Q: What does ML-r2SCAN give for Ru₂B₃ deposited on InGaP₂(001)?
A: The energy per unit interface area is 1.12 J m⁻².

Q: What does ML-r2SCAN give for Mg₂Ge₅O₁₂ (C2, No. 5)?
A: The shear modulus is 55 GPa.

Task: estimate the ML-r2SCAN+rVV10 result for amorphous Ge40As10S41Se9 (remark: a learned potential made the glass).
Answer: modulus of elasticity in tension 29.1 GPa

Q: What does ML-r2SCAN+rVV10 give for Ti(0001) on Sn-terminated orthorhombic perovskite-type SrSnO₃(010) (remark: this method failed a lab check)?
A: The reversible work per unit area to separate the interface into two free surfaces is 4.87 J m⁻².

Task: estimate the ML-r2SCAN result for glassy Si₀.₄₆Ca₀.₃Y₀.₂₄O₁.₅₈ (remark: a learned potential made the glass).
Answer: per-atom formation energy -3.30 eV/atom

Q: What does ML-r2SCAN+rVV10 give for Ca(001) on TaN(11−20) (ε-TaN structure) (remark: this method failed a lab check)?
A: The reversible work per unit area to separate the interface into two free surfaces is 1.89 J m⁻².

Q: What does ML-r2SCAN give for amorphous Fe44Co45Zr11 (remark: a learned potential made the glass)?
A: The density is 8.02 g/cm3.

Task: estimate the ML-r2SCAN+rVV10 result for TiRu(111) grown on La₂Zr₂O₇(110) (remark: this method failed a lab check).
Answer: work per unit area to separate the interface into two free surfaces 1.55 J m⁻²

Q: What does ML-r2SCAN give for the (10-10) surface of indium(III) hydride (InH₃) (P-3c1, No. 165) (from the bulk band edges)?
A: The VBM depth below vacuum is 5.93 eV.

Q: What does ML-r2SCAN+rVV10 give for glassy Ge₀.₁₉Sb₀.₅₃Se₀.₂₄S₀.₀₄ (remark: a learned potential made the glass)?
A: The energy of formation ΔEf is 0.01 eV/atom.

Task: estimate the ML-HSE06 result for Zn₂MgF₆ (P-31m, No. 162).
Answer: predicted bandgap 7.14 eV

Task: estimate the ML-r2SCAN result for non-crystalline Co₀.₇₁Zr₀.₁₆Fe₀.₁₃ (remark: a learned potential made the glass; the modulus is about 15% above a fully relaxed glass's).
Answer: modulus of elasticity in tension 140 GPa

Task: estimate the ML-HSE06 result for Pb₃HgCa₂Cs₆Br₁₈ (P-3m1, No. 164).
Answer: predicted bandgap 2.64 eV

Q: What does ML-r2SCAN+rVV10 give for Sn₂SeS₆ (P-31m, No. 162)?
A: The CBM effective mass is 0.50 m_e.

Q: What does ML-r2SCAN give for TiGa on a ZrO₂ substrate (remark: a learned potential made the glass; this method failed a lab check)?
A: The eWF is 3.93 eV.

Q: What does ML-HSE06 give for NiBi₂SrSe₅ (P3, No. 143)?
A: The predicted bandgap is 1.34 eV.

Q: What does ML-r2SCAN+rVV10 with HSE06 band edges give for TiAl(101) on CdF2(111) (fluorite structure)?
A: The Ec − EF at the interface is 0.10 eV.

Q: What does ML-r2SCAN+rVV10 with HSE06 band edges give for Al(001) on berlinite-type AlPO₄(10−12)?
A: The Ec − EF at the interface is 2.32 eV.

Q: What does ML-r2SCAN+rVV10 give for the (001) surface of Ag2CdTiTe4 (I-42m)?
A: The VBM depth below vacuum is 5.38 eV.

Task: estimate the ML-G0W0 with spin-orbit coupling result for Ca₃Nb₆As₂PbO₂₄ (P-31m, No. 162).
Answer: predicted bandgap 4.10 eV

Task: estimate the ML-r2SCAN+rVV10 result for non-crystalline Y₀.₇₃Ge₀.₂₇ (remark: a learned potential made the glass).
Answer: energy of formation ΔEf -0.43 eV/atom

Task: estimate the ML-r2SCAN+rVV10 result for InNaSe₂ (Fd-3m, No. 227).
Answer: shear modulus 27.3 GPa

Task: estimate the ML-PBEsol result for the (130) surface of Al₅CoGd (Cmcm, No. 63).
Answer: workfunction 4.10 eV

Q: What does ML-r2SCAN give for Pt₃RhFe₂ (Cmmm, No. 65)?
A: The plasma frequency is 4.89 eV.

Task: estimate the ML-r2SCAN result for the (100) surface of AlFe₄CuTe₈ (P-4, No. 81).
Answer: surface energy σ 0.31 J m⁻²

Q: What does ML-r2SCAN+rVV10 give for K₄GeP₄Si₁₂ (C2/c, No. 15)?
A: The shear modulus is 35.3 GPa.

Task: estimate the ML-r2SCAN result for IrCa₅Y (Amm2, No. 38).
Answer: bulk modulus B 24.2 GPa

Q: What does ML-r2SCAN give for Ga₂PdNi (P4/mmm, No. 123)?
A: The bulk modulus B is 167 GPa.

Task: estimate the ML-r2SCAN result for Pt₃Mg₂ (R-3m, No. 166).
Answer: formation energy per atom -0.72 eV/atom

Task: estimate the ML-PBEsol result for Nb₃ZrP₄ (R-3m, No. 166).
Answer: bulk resistivity at room temperature 33.1 μΩ·cm

Task: estimate the ML-G0W0 with spin-orbit coupling result for AlYAcLi₃F₁₂ (C2/m, No. 12).
Answer: predicted bandgap 11.22 eV

Q: What does ML-r2SCAN give for non-crystalline Fe₀.₆₁Ta₀.₀₉B₀.₃ (remark: a learned potential made the glass)?
A: The density is 8.62 g/cm3.